Estimates from a network trained on simulations for known or invented materials

Calculations on the (40-3) surface of RbAl11Sb12 in C2 with ML-r2SCAN+rVV10 yield an ionization potential of 4.73 eV. With ML-DFT (r2SCAN), we obtain for CuNiMoO5(100) surface in No. 15 an ionization potential of 6.35 eV. With ML-DFT (r2SCAN), we obtain for Mg4In2O7(011) surface in No. 2 an ionization potential of 5.80 eV. With ML-DFT (r2SCAN), we obtain for Na2InAlSe4(110) surface in No. 121 an ionization potential of 4.34 eV. Calculations on Ba2SrH6(100) surface in No. 64 with ML-r2SCAN+rVV10 yield an ionization potential of 5.13 eV. With ML-DFT (r2SCAN), we obtain for Cd37HgTe7Se31(120) surface in No. 82 an ionization potential of 5.74 eV. Calculations on the (001) surface of Sr3Sn2O5S2 in I4/mmm with ML-r2SCAN+rVV10 yield an ionization potential of 6.09 eV. Calculations on Ra2SrMgTa2O9(10-14) surface in No. 194 with ML-DFT (r2SCAN) yield an ionization potential of 5.12 eV. With ML-DFT (r2SCAN), we obtain for Cs2UO4(010) surface in No. 55 an ionization potential of 3.47 eV. With ML-r2SCAN+rVV10, we obtain for the (320) surface of CrAsTe in Pca21 an ionization potential of 4.99 eV. With ML-r2SCAN+rVV10, we obtain for the (001) surface of Ba3Hf2GaAgSe9 in P-4m2 an ionization potential of 5.64 eV. Calculations on PbZrO3(211) surface in No. 221 with ML-r2SCAN+rVV10 yield an ionization potential of 5.68 eV. Calculations on MgWMoN4H2(0001) surface in No. 156 with ML-r2SCAN+rVV10 yield an ionization potential of 2.20 eV. Calculations on the (131) surface of Cs6Rb4Ba20O35 in C2/m with ML-DFT (r2SCAN) yield an ionization potential of 2.56 eV. With ML-r2SCAN+rVV10, we obtain for Ag2Al2Se3S(101) surface in No. 5 an ionization potential of 5.91 eV. Calculations on Ba2LaAlO5(101) surface in No. 140 with ML-DFT (r2SCAN) yield an ionization potential of 4.43 eV. With ML-r2SCAN+U, we obtain for BaBeAlF7(310) surface in No. 15 an ionization potential of 9.12 eV. Calculations on SrNb4O11(11-20) surface in No. 182 with ML-DFT (r2SCAN) yield an ionization potential of 7.19 eV. With ML-r2SCAN+rVV10, we obtain for K2PbMnI2Cl4(100) surface in No. 14 an ionization potential of 6.22 eV. Calculations on Li2Sn2O5(010) surface in No. 37 with ML-DFT (r2SCAN) yield an ionization potential of 6.53 eV. Calculations on GeSe(100) surface in No. 62 with ML-DFT (r2SCAN) yield an ionization potential of 4.95 eV. With ML-DFT (r2SCAN), we obtain for LiTlB5O10(010) surface in No. 14 an ionization potential of 7.41 eV. Calculations on YCuOBr2(001) surface in No. 67 with ML-DFT (r2SCAN) yield an ionization potential of 5.76 eV. With ML-DFT (r2SCAN), we obtain for Na3Sc7P6Se18S6(100) surface in No. 43 an ionization potential of 5.67 eV.